Task: estimate the ML-r2SCAN meta-GGA result for Rb3Pr3Se4S2O24 in C2/c.
Answer: polaron effective mass m*_p (electron) 2.67 m_0

Task: estimate the ML-r2SCAN meta-GGA result for Ti3Nb2AlSn3 in P6_3/mcm.
Answer: electronic density of states N(E_F) with SO coupling 0.482 per eV per atom

Q: What does ML-r2SCAN meta-GGA give for RbK2CdF5 in Immm?
A: The Young's modulus (Y) is 43.3 GPa.

Task: estimate the ML-r2SCAN meta-GGA result for MnAs2S4 in Pnma.
Answer: elastic stiffness C13 14 GPa